{"formula": "orthorhombic RhPd2Nb6", "sg": "Cmcm, no. 63", "xc": "ML-DFT-r2SCAN", "G-modulus [GPa]": 63}
{"formula": "trigonal Hf3NiS6", "sg": "P31m, no. 157", "case": "interstitial Mg (Mg_i)", "xc": "an ML model of the study of a defect (r2SCAN, against HSE06's band edges)", "remark": "further charges may be stable", "defect formation energy E_f (E_F at midgap, most favorable chemical potentials) [eV]": 0.6}
{"formula": "KAsN3", "sg": "Immm", "xc": "ML-r2SCAN+rVV10, quasi-harmonic to first order", "average linear CTE at room temperature (r2SCAN) [10⁻⁶/K]": 29}
{"formula": "rhombohedral In10MgO16", "sg": "R3m, no. 160", "xc": "ML-DFT-HSE06", "predicted band gap [eV]": 2.5}
{"formula": "AgMg (110)/CaCO3 (10−14) stack", "xc": "ML-r2SCAN+rVV10", "remark": "this method failed a lab check", "ideal work of separation (W_sep) [J/m²]": 0.6}
{"formula": "trigonal IrAlPdO6", "sg": "P-31c, no. 163", "xc": "ML-DFT-HSE06", "predicted band gap [eV]": 0.2}
{"formula": "orthorhombic Ga3CuBa2", "sg": "Pmm2, no. 25", "case": "Cu–Ga exchange defect, charge: 0", "xc": "ML-DFT-r2SCAN", "formation energy of a pair of neighbouring anti-site defects [eV]": 0.0}
{"formula": "monoclinic NbYO4 (010)", "sg": "C2/c, no. 15", "xc": "ML-DFT (LDA)", "ionization potential [eV]": 7.8}
{"formula": "As dissolved in Cu at 500 K", "xc": "ML-DFT-r2SCAN", "grain-boundary segregation free energy ΔG_seg [eV]": -0.6}
{"formula": "rhombohedral In10Ba7 (10-14)", "sg": "R-3m, no. 166", "xc": "ML-DFT-r2SCAN", "vacuum work function [eV]": 2.5}
{"formula": "α-W2ZrO8", "case": "interstitial H (H_i)", "xc": "ML-DFT-HSE06", "remark": "further charges may be stable", "(0/-1) defect level above the top of the valence band [eV]": 4.6}
{"formula": "rhombohedral MgCaSeS (11-20)", "sg": "R3m, no. 160", "xc": "ML-r2SCAN+rVV10", "ionization potential [eV]": 5.1}
{"formula": "Zn4TeSe3", "sg": "R3m", "case": "Te and Zn on each other's sites, charge: 0", "xc": "ML-r2SCAN+rVV10", "formation energy of a pair of neighbouring anti-site defects [eV]": 4.9}
{"formula": "orthorhombic BAsSe3", "sg": "Cmc2_1, no. 36", "xc": "ML-DFT-HSE06", "optical dielectric constant": 10}
{"formula": "triclinic Au10Ru3Pd3", "sg": "P1, no. 1", "xc": "ML-DFT-PBEsol", "room-temperature resistivity [μΩ-cm]": 26}
{"formula": "orthorhombic WMg2SrN4", "sg": "Pmn2_1, no. 31", "xc": "ML-DFT-HSE06", "optical dielectric constant": 4.5}